Rough figures, taken from calculations and perturbed at random

| formula | space group | case | theory | remark | result |
|---|---|---|---|---|---|
| germanium | - | B–vacancy pair (V_Ge–B_Ge) | approximate hybrid DFT (HSE06) | - | binding energy E_b (isolated defects minus complex) for B_Ge′ + V_Ge^{×} + h⁺ -> (B_Ge–V_Ge)^{×} -0.09 eV |
| Si | Fd-3m | S migration by the vacancy mechanism, diamond-cubic, on Si's site, paired with a vacancy of Si, charge 0 | approximate hybrid DFT (HSE06) | By r2SCAN's final energies the form with 2 unpaired electrons is 0.03 eV lower, but its own barrier failed a test; By HSE06's final energies the form with 2 unpaired electrons is 0.12 eV lower, but its own barrier failed a test | barrier to long-range migration in three dimensions 2.3 eV |
| indium gallium zinc oxide | P2/m | vacancy–Hf defect pair (V_Ga–Hf_In), an ordered alloy | approximate hybrid DFT (HSE06) | Hf_In–v_Ga(+3) can rearrange into a lower defect; the host may rearrange around Hf_In–v_Ga(+3); Hf_In–v_Ga can rearrange into a lower defect; the host may rearrange around v_Ga(0); v_Ga can rearrange into a lower defect | binding energy E_b (isolated defects minus complex) for Hf_In^{•} + V_Ga^{×} + 2 h⁺ -> (Hf_In–V_Ga)^{•••} 1.49 eV |
| cubic Y2O3 | Ia-3 | Al on Y's site next to a vacancy of O | approximate hybrid DFT (HSE06) | - | binding energy E_b (isolated defects minus complex) for Al_Y^{×} + V_O^{•} -> (Al_Y–V_O)^{•} 0.49 eV |
| 4H-carborundum | - | vacancy–As defect pair (V_Si–As_Si) | approximate hybrid DFT (HSE06) | As_Si–v_Si can rearrange into a lower defect; v_Si(-4) may not be converged; v_Si can rearrange into a lower defect | binding energy E_b (isolated defects minus complex) for E_F at the CBM 2.26 eV |
| hexagonal lanthanum(III) oxide | - | Y–Ge defect pair (Y_La–Ge_La) | approximate hybrid DFT (HSE06) | - | binding energy E_b (isolated defects minus complex) for neutral defects -0.11 eV |
| monoclinic HfO2 | P21/c | Y on Hf's site next to interstitial Cu | approximate hybrid DFT (HSE06) | - | transition level (0/2-) above E_v 5.05 eV |
| α-Al2O3 | R-3c | C on Al's site next to Si on Al's site | approximate hybrid DFT (HSE06) | - | binding energy E_b (isolated defects minus complex) for C_Al^{•} + Si_Al^{•} -> (C_Al–Si_Al)^{••} 0.33 eV |
| beta-trisilicon tetranitride | - | Ti–Al defect pair (Ti_Si–Al_Si) | approximate hybrid DFT (HSE06) | - | binding energy E_b (isolated defects minus complex) for Al_Si^{×} + Ti_Si^{×} -> (Al_Si–Ti_Si)^{×} 0.06 eV |
| HfZrO4 | Pc | Fe migration by the interstitial mechanism, ordered ferroelectric, charge +3, unpaired electrons: 1 | approximate DFT (r2SCAN) | If the spin changes on the way, to 3 unpaired electrons, the barrier in r2SCAN in the smaller cell could be as low as 2.37 eV; If the spin changes on the way, to 5 unpaired electrons, the barrier in r2SCAN could be as low as 2.23 eV; If the spin changes on the way, to 5 unpaired electrons, the barrier in HSE06 could be as low as 2.06 eV | energy barrier for migration along [1 0 0] 2.79 eV |
| tetragonal germanium oxide | - | Ga–As defect pair (Ga_Ge–As_Ge) | approximate hybrid DFT (HSE06) | at or just beyond a band edge in HSE06 | transition level (0/2-) below E_c -0.22 eV |
| anatase TiO2 | I41/amd | F on O's site next to Mg on Ti's site | approximate hybrid DFT (HSE06) | the host may rearrange around F_O–Mg_Ti(+1) | transition level (1+/1-) above E_v 1.11 eV |
| MgO | Fm-3m | Li on Mg's site next to a vacancy of O | approximate hybrid DFT (HSE06) | - | donor level (1+/0) above E_v 3.3 eV |
| aluminium nitride | - | Zn–C defect pair (Zn_Al–C_N) | approximate hybrid DFT (HSE06) | C_N–Zn_Al(+3) has rearranged away from the named sites | binding energy E_b (isolated defects minus complex) for C_N^{•••} + Zn_Al^{×} -> (C_N–Zn_Al)^{•••} 3.21 eV |
| alpha-quartz SiO2 | P3221 | C on O's site next to S on O's site | approximate hybrid DFT (HSE06) | C_O–S_O(+3) may not be converged; the host may rearrange around C_O–S_O(+2) | triple donor level (3+/2+) above E_v 0.29 eV |
| aluminium arsenide | - | interstitial Ca (Ca_i) diffusion, q = +2 | approximate DFT (r2SCAN) | - | barrier to long-range migration in three dimensions 1.66 eV |
| monoclinic zirconium oxide | - | Ti–Hf defect pair (Ti_Zr–Hf_Zr) | approximate hybrid DFT (HSE06) | - | binding energy E_b (isolated defects minus complex) for neutral defects 0.14 eV |
| indium monophosphide | - | vacancy–C defect pair (V_In–C_P) | approximate hybrid DFT (HSE06) | C_P–v_In(+1) can rearrange into a lower defect; C_P–v_In can rearrange into a lower defect; v_In(0) can rearrange into a lower defect; the host may rearrange around v_In(0); v_In can rearrange into a lower defect | binding energy E_b (isolated defects minus complex) for C_P′ + V_In^{×} + 2 h⁺ -> (C_P–V_In)^{•} 2.66 eV |
| rhombohedral lanthanum aluminum oxide | R-3c | interstitial He (He_i) diffusion, q = 0 | approximate hybrid DFT (HSE06) | - | barrier to long-range migration in three dimensions 1.08 eV |
| zinc-blende SiGe | F-43m | C on Si's site next to P on Si's site, an ordered alloy | approximate hybrid DFT (HSE06) | C_Si–P_Si(+1) can rearrange into a lower defect; C_Si(0) can rearrange into a lower defect; P_Si(+1) can rearrange into a lower defect | binding energy E_b (isolated defects minus complex) for E_F at the VBM 0.16 eV |
| diamond (carbon) | - | N–Ge defect pair (N_C–Ge_C) | approximate hybrid DFT (HSE06) | - | binding energy E_b (isolated defects minus complex) for Ge_C^{×} + N_C′ -> (Ge_C–N_C)′ 1.12 eV |
| zinc telluride | - | interstitial As (As_i) diffusion, q = +1 | approximate hybrid DFT (HSE06) | - | barrier to long-range migration in three dimensions 0.81 eV |
| Y3Al5O12 | Ia-3d | K migration by the interstitial mechanism, garnet, charge +1 | approximate DFT (r2SCAN) | 1 of the search's elastic bands or relaxations gave no result, which could hide a lower path | barrier to long-range migration in three dimensions 1.23 eV |
| sinoite (disilicon dinitride oxide) | - | C–C defect pair (C_N–C_N) | approximate hybrid DFT (HSE06) | - | binding energy E_b (isolated defects minus complex) for C_N^{•} + C_N^{•} -> (C_N–C_N)^{••} 1.11 eV |
| boron nitride | F-43m | B monovacancy | approximate hybrid DFT (HSE06) | - | acceptor level (0/1-) above E_v 2.33 eV |
| titanium(III) nitride | - | V_Ti-mediated Zn_Ti diffusion | approximate DFT (r2SCAN) | - | barrier to long-range migration in three dimensions 3.26 eV |
| WC-type tantalum(III) nitride | P-6m2 | V_N-mediated P_N diffusion | approximate DFT (r2SCAN) | - | E_m in the (0 0 1) plane 4.85 eV |
| hafnon (hafnium(IV) silicate) | - | Y–Si defect pair (Y_Hf–Si_Hf) | approximate hybrid DFT (HSE06) | - | binding energy E_b (isolated defects minus complex) for Si_Hf^{×} + Y_Hf′ -> (Si_Hf–Y_Hf)′ -0.13 eV |
| β-Ga2O3 | C2/m | In on Ga's site next to Li on Ga's site | approximate hybrid DFT (HSE06) | the host may rearrange around In_Ga–Li_Ga(+1) | donor level (1+/0) above E_v 0.74 eV |
| bixbyite indium sesquioxide | Ia-3 | V_In-mediated Hf_In diffusion, q = -2 | approximate hybrid DFT (HSE06) | - | barrier to long-range migration in three dimensions 2.92 eV |
| GaAs | F-43m | Mn migration by the interstitial mechanism, zinc-blende, charge +2, unpaired electrons: 5 | approximate hybrid DFT (HSE06) | - | barrier to long-range migration in three dimensions 0.62 eV |
| iridium | - | V_Ir-mediated Sn_Ir diffusion | approximate DFT (r2SCAN) | - | barrier to long-range migration in three dimensions 2.56 eV |